Machine-learning estimates, not calculations

Compound  Method  Remark  Work of separation [J/m²]
Nb3Pt (110)/YAg (100)  ML-predicted r2SCAN+rVV10  -  3.98
Pt5Se4 (001)/HfTe5 (021)  ML-predicted r2SCAN+rVV10  -  0.48
Ni3C (10-14)/Rh (100)  ML-predicted r2SCAN+rVV10  -  4.37
Bi2Sn2O7 (110)/RbH (110)  ML-predicted r2SCAN+rVV10  -  1.04
Pm-3m MgAu(110) on Fm-3m LaTe(100)  ML-predicted r2SCAN+rVV10  -  1.26
P-6m2 WN(10-12) on Immm K2PtS2(011)  ML-predicted r2SCAN+rVV10  this method failed a lab check: work of separation  1.71
PtGe (011)/ZnAl2Se4 (100)  ML-predicted r2SCAN+rVV10  this method failed a lab check: work of separation  0.46
Pnma TiB(001) on P42/mnm IrO2(101)  ML-predicted r2SCAN+rVV10  -  5.25